Crystal, Symmetry, Case, Theory, Remark, Acceptor level (0/−1) above Ev [eV]
CaAgScS3, Cmcm, carbon dopant on a sulfur site, ML-r²SCAN+rVV10 with HSE06 band edges, further charges may be stable, 0.7
LaLu3S6, P21/m, S on La's site, ML-r²SCAN+rVV10 with HSE06 band edges, further charges may be stable, 0.8
Dy2OS2, P2_1/c, nickel dopant on a dysprosium site, ML-DD-RSH-CAM, further charges may be stable; 4f levels left out, 0.4
CsErLuZnTe3S2, P-1, zinc-on-erbium antisite defect, ML-r²SCAN+rVV10 with HSE06 band edges, further charges may be stable; 4f levels left out, 0.4
SrIn2Se4, Fddd, vacant strontium site, ML-r²SCAN+rVV10 with HSE06 band edges, further charges may be stable, 0.8
ZnInGaSe2S2, P1, vacant indium site, ML-DFT-HSE06, further charges may be stable, 1.1
BGa3N4, P-43m, B vacancy, ML-DFT-HSE06, further charges may be stable, 1.5
Rb4Th2(P2Se6)3, P-1, nitrogen dopant on a selenium site, ML-r²SCAN+rVV10 with HSE06 band edges, further charges may be stable, 0.6
NaCl·2H2O, P2_1/c, chlorine interstitial, ML-DFT-HSE06, further charges may be stable, 2.4
Ca3AsCl3, Pm-3m, chlorine interstitial, ML-r²SCAN+rVV10 with HSE06 band edges, further charges may be stable, 0.6
BiSbSeBr, R-3m, oxygen dopant on a bromine site, ML-DFT-HSE06, further charges may be stable, 0.0
Ba4Sb2O9, P6_3/m, potassium dopant on a barium site, ML-DFT-HSE06, further charges may be stable, 0.7
MgSiSb2, I-42d, silicon-on-antimony antisite defect, ML-r²SCAN+rVV10 with HSE06 band edges, further charges may be stable, 0.2
Cu2InAlTe4, I-42m, nitrogen dopant on a tellurium site, ML-DD-RSH-CAM, further charges may be stable, 0.1
Ba2SiSe4, P2_1/m, bromine dopant on a selenium site, ML-r²SCAN+rVV10 with HSE06 band edges, further charges may be stable, 2.1
KNa2BO3, Pmmn, carbon dopant on an oxygen site, ML-DFT-HSE06, further charges may be stable, 3.7
calcium magnesium silicide (CaMgSi), Pnma, lithium dopant on a magnesium site, ML-DD-RSH-CAM, further charges may be stable, 0.0
zinc silicofluoride (ZnSiF6), R-3, fluorine interstitial, ML-DFT-HSE06, further charges may be stable, 3.1
palmierite-type Sr3(VO4)2, -, silicon dopant on a vanadium site, ML-DFT-HSE06, further charges may be stable, 1.1
LiCuO, I4/mmm, magnesium dopant on a copper site, ML-r²SCAN with HSE06 band edges, further charges may be stable, 2.3
BaAg2SnSe4, I222, bismuth dopant on a selenium site, ML-DFT-HSE06, further charges may be stable, 0.1
(pentafluorophenyl)silver(I) (AgC6F5), Cmcm, sulfur dopant on a fluorine site, ML-DFT-HSE06, further charges may be stable, 1.9
ordered Ge0.5Si0.5Te2, I-4, vacant tellurium site, ML-r²SCAN with HSE06 band edges, further charges may be stable, 0.8
hexaboron monoxide (B6O), R-3m, carbon dopant on an oxygen site, ML-r²SCAN with HSE06 band edges, further charges may be stable, 2.2